rhombohedral Sn<sub>3</sub>TeSe<sub>8</sub> in R-3m | ML-r2SCAN+rVV10 | ω<sub>p</sub>: 0.37 eV